cubic CdS(100) on top of SrSnO3(010); ML-r²SCAN+rVV10 with HSE06 band edges; valence band discontinuity ΔE_v (positive if higher in CdS) 0.68 eV